Estimated by a model fitted to DFT

compound	case	functional	remark	0/-1 thermodynamic level (from VBM) [eV]
monoclinic HfO2	substitutional Cu on the Hf site adjacent to substitutional Ba on the Hf site	ML-estimated HSE06	shallow levels aren't counted	0.89